Neural-network predictions for known or invented materials (not simulated directly)

According to ML-r2SCAN, CaMgPdBa2 [Imm2] has an interband part of Im ε(ω) at a photon energy of 1.5 eV of 15.